# Neural-network predictions for known or invented materials

We ran ML-r2SCAN on the neutral Vac_Ga defect in Ga₄O₉Tb₂ (Pbam) (Ga-rich) and found that its defect formation enthalpy ΔHf is 8.58 eV.

We ran ML-HSE06, on the structure from r2SCAN+rVV10 on BaCa₆S₄SnTe₄ (I4̄m2) and found that its electronic contribution to the dielectric constant is 6.60.

We ran ML-r2SCAN+U on the (11-20) surface of YCuO3 (P63cm) and found that its ionization potential is 5.64 eV.

When a Rh(100) contact to single-layer α-In₂Se₃ (octahedral In down) is calculated with ML-r2SCAN+rVV10, the work of adhesion W_adh for rigid separation is 3.63 J m-2.

When Al₂O₃ covered by Pb₃Tc, interfacial oxygen 7 nm⁻² is calculated with ML-r2SCAN (remark: a learned potential made the glass; this method failed a lab check), the effective work function (EWF) is 4.78 eV.

We ran ML-r2SCAN on NaSr2(NdO3)Br2 (R32) and found that its electronic contribution to the dielectric constant is 3.28.

When Mn₃RhSi (P1) is calculated with ML-r2SCAN, the shear modulus is 63 GPa.

When amorphous Si44Al25Ni22Zn9 oxide is calculated with ML-r2SCAN with HSE06's shift (remark: a learned potential made the glass; this method failed a lab check), the predicted Tauc gap is 5.00 eV.